Neural-network predictions for materials that may not exist (not simulated directly).

- NPSr2Zn (P21/m), (001)-oriented surface, from the bulk band edges: ML-r2SCAN+rVV10 ionization potential (IP) 2.31 eV
- HgO7P2Pd (C2/c), (100)-oriented surface, from the bulk band edges: ML-DFT-r2SCAN ionization potential (IP) 6.39 eV
- As2CaIn2 (R-3m), (10-17)-oriented surface, from the bulk band edges: ML-DFT-r2SCAN ionization potential (IP) 3.36 eV
- KPS2 (P63/mmc), (0001)-oriented surface, from the bulk band edges: ML-DFT-HSE06 ionization potential (IP) 4.27 eV
- Pb2Ga2S5 (Pbca), (010) surface, from the bulk band edges: ML-DFT-HSE06 ionization potential (IP) 5.70 eV
- Ag2Al2CdF12Zn (Pnma), (210)-oriented surface, from the bulk band edges: ML-DFT-HSE06 ionization potential (IP) 8.17 eV
- F6MgZn2 (P-31m), (20-21)-oriented surface, from the bulk band edges: ML-DFT-HSE06 ionization potential (IP) 10.30 eV
- S3SrTh (Pnma), (100)-oriented surface, from the bulk band edges: ML-DFT-HSE06 ionization potential (IP) 6.57 eV
- AlAsO3 (Pnma), (101)-oriented surface, from the bulk band edges: ML-DFT-r2SCAN ionization potential (IP) 5.85 eV
- Si7AgH6C7N7O3 (Cm), (130)-oriented surface, from the bulk band edges: ML-r2SCAN+rVV10 ionization potential (IP) 6.00 eV
- Ba2CuMoO6 (I4/mmm), (101)-oriented surface, from the bulk band edges: ML-DFT-HSE06 ionization potential (IP) 5.76 eV
- HfO2 (Pbcn), (110)-oriented surface, from the bulk band edges: ML-DFT-HSE06 ionization potential (IP) 7.45 eV
- Zn7InGa8Hg2Te9As9 (Pm), (010) surface, from the bulk band edges: ML-DFT-r2SCAN ionization potential (IP) 4.91 eV
- C13H14O6 (P-1), (001) surface, from the bulk band edges: ML-DFT-HSE06 ionization potential (IP) 6.04 eV
- AlBi2O5 (Pmc21), (101)-oriented surface, from the bulk band edges: ML-r2SCAN+rVV10 ionization potential (IP) 5.69 eV
- As2GeZn (I-42d), (102)-oriented surface, from the bulk band edges: ML-DFT-HSE06 ionization potential (IP) 5.15 eV
- CrF6In3 (R-3), (10-14)-oriented surface, from the bulk band edges: ML-DFT-r2SCAN ionization potential (IP) 4.72 eV
- Rb4Zn9As6Rh2S28 (Pc), (110) surface, from the bulk band edges: ML-DFT-r2SCAN ionization potential (IP) 5.47 eV
- Ni2O8Si3 (C2/m), (100)-oriented surface, from the bulk band edges: ML-DFT-HSE06 ionization potential (IP) 6.41 eV
- C20H28MnNa2O26 (C2/m), (31-1)-oriented surface, from the bulk band edges: ML-DFT-HSE06 ionization potential (IP) 5.82 eV
- zinc-blende MgTe, (110)-oriented surface, from the bulk band edges: ML-r2SCAN+rVV10 ionization potential (IP) 6.18 eV
- HfN2Sr (R-3m), (10-17)-oriented surface, from the bulk band edges: ML-DFT-HSE06 ionization potential (IP) 2.55 eV
- Al2O11Si4 (P-1), (001)-oriented surface, from the bulk band edges: ML-DFT-HSE06 ionization potential (IP) 8.00 eV
- O2SSr3 (P-3m1), (10-11)-oriented surface, from the bulk band edges: ML-DFT-HSE06 ionization potential (IP) 4.39 eV